Estimated by a model fitted to DFT

Within ML-estimated r2SCAN+rVV10, Ti6Ge5(010) (Ibam) on LaAlO3(11-20) (R-3c) (remark: this method failed a lab check: work of separation) is found to have an ideal work of separation of 2.38 J m-2.